Estimates, from a fitted model

ML-estimated Young's modulus [GPa]:
VC<sub>0.704</sub>B<sub>0.176</sub> = 440
Sm2SrGa2S7 = 73
Nd1.84Gd0.16Si2O7 = 140
chromium copper germanide Cr<sub>4</sub>Cu<sub>3</sub>Ge<sub>20</sub> = 150
titanium indium arsenide Ti<sub>2</sub>InAs = 140
BrH3OP4 = 18
Ba2YTa0.8Nb0.2O6 = 210
vanadium manganese phosphide VMnP = 260
Ba-Ga compound Ba<sub>5</sub>Ga<sub>3</sub> = 22
rubidium yttrium zinc telluride RbYZnTe<sub>3</sub> [Cmcm] = 34
hafnium indium sulfide HfIn<sub>2</sub>S<sub>4</sub> = 48
Fe-Mn compound Fe<sub>0.83</sub>Mn<sub>0.17</sub> = 210
silver germanide Ag<sub>3</sub>Ge = 80
RbDy2Cd2Cl11 = 23
Zr-Mn-Al compound ZrMn<sub>0.2</sub>Al<sub>1.8</sub> = 180
TiGeO<sub>4</sub> = 260